Estimated by a model fitted to DFT

With estimated r2SCAN+rVV10, we obtain for the Pt3Sn (111)/FeB-type TiSi (001) interface (remark: this method has passed no lab check, and failed one on pairs that react) a work of interfacial separation per unit area of 3.54 J m-2.

Calculations on P4/mmm TiAl(001) on I4/mcm Ni2B(101) with estimated r2SCAN+rVV10 yield an interface separation energy of 4.97 J m-2.

With estimated r2SCAN+rVV10, we obtain for a cubic TiRu (110)/orthorhombic SrCaGe (100) stack (remark: this method failed a lab check: work of separation) an interface separation energy of 1.51 J m-2.

Calculations on an A15 Nb3Au (100)/hexagonal Tm (0001) stack with estimated r2SCAN+rVV10 yield an interface separation energy of 3.47 J m-2.

With estimated r2SCAN+rVV10, we obtain for an orthorhombic NiSi (001)/chalcopyrite CaGeN2 (110) stack (remark: this method failed a lab check: work of separation) an interface separation energy of 2.44 J m-2.

With estimated r2SCAN+rVV10, we obtain for a tetragonal InPS4 (100)/rhombohedral RbTbSe2 (10-14) stack an interface separation energy of 0.3 J m-2.

Calculations on the RuAl (110)/TaN-terminated TaN (10−11) (tungsten carbide type) interface with estimated r2SCAN+rVV10 (remark: this method has passed no lab check, and failed one on pairs that react) yield a work of interfacial separation per unit area of 3.82 J m-2.

Calculations on a hexagonal AlB2 (0001)/cubic GaSb (111)A stack with estimated r2SCAN+rVV10 (remark: this method failed a lab check: work of separation) yield an interface separation energy of 1.04 J m-2.

With estimated r2SCAN+rVV10, we obtain for Pbcn Mo2C(010) on Fm-3m YB12(111) an interface separation energy of 5.4 J m-2.

Calculations on the Zr (0001)/sinoite-type Si2N2O (010) interface with estimated r2SCAN+rVV10 (remark: this method failed its lab check) yield a work of interfacial separation per unit area of 3.14 J m-2.

With estimated r2SCAN+rVV10, we obtain for an orthorhombic Ca3GeO (121)/monoclinic Cu2SnS3 (010) stack an interface separation energy of 1.72 J m-2.

With estimated r2SCAN+rVV10, we obtain for Fd-3m LaRu2(110) on Fm-3m CoSi2(110) an interface separation energy of 4.11 J m-2.

With estimated r2SCAN+rVV10, we obtain for the AgMg (110)/orthorhombic perovskite-type NaTaO3 (120) interface (remark: this method failed a lab check: a work of adhesion's change between two substrates) a work of interfacial separation per unit area of 0.73 J m-2.

With estimated r2SCAN+rVV10, we obtain for a hexagonal Ru (10-10)/cubic Ir (110) stack an interface separation energy of 5.43 J m-2.

With estimated r2SCAN+rVV10, we obtain for a tetragonal NbRu (101)/tetragonal Mo3B2 (110) stack an interface separation energy of 5.5 J m-2.

Calculations on the Os (0001)/C40-type TaSi2 (10−11) interface with estimated r2SCAN+rVV10 (remark: this method has passed no lab check, and failed one on pairs that react) yield a work of interfacial separation per unit area of 4.43 J m-2.

Calculations on a Mn5Si3-type Ti5Si3 (10-10)/hexagonal Mg (10-10) stack with estimated r2SCAN+rVV10 yield an interface separation energy of 2.25 J m-2.

Calculations on a cubic LaSe (100)/rutile-type IrO2 (100) stack with estimated r2SCAN+rVV10 yield an interface separation energy of 3.44 J m-2.

Calculations on a monoclinic TaSb2 (10-1)/orthorhombic PbCl2 (100) stack with estimated r2SCAN+rVV10 (remark: this method failed a lab check: work of separation) yield an interface separation energy of 0.28 J m-2.

Calculations on Cmcm DyCl3(010) on R-3 CaSnO3(10-14) with estimated r2SCAN+rVV10 yield an interface separation energy of 0.45 J m-2.

With estimated r2SCAN+rVV10, we obtain for a D03-ordered Fe3Al (110)/cubic Mg2Sn (110) stack (remark: this method failed a lab check: work of separation) an interface separation energy of 1.89 J m-2.

Calculations on a cubic TbHg (100)/hexagonal Li3P (0001) stack with estimated r2SCAN+rVV10 (remark: this method failed a lab check: work of separation) yield an interface separation energy of 1.31 J m-2.

With estimated r2SCAN+rVV10, we obtain for a hexagonal Ti2AlC (0001)/tetragonal Fe2B (001) stack an interface separation energy of 5.13 J m-2.

With estimated r2SCAN+rVV10, we obtain for a monoclinic MoTe2 (001)/rhombohedral LiPb (11-20) stack an interface separation energy of 0.49 J m-2.